Crystal & Method & Remark & Schottky barrier Φ$_{n}$ [eV] \\
\hline
Fm-3m Co2MnSi(111) on P-3m1 Er2O2Se(0001) & ML-r²SCAN+rVV10 with HSE06 band edges & this method failed a lab check; 4f levels left out & 1.21 \\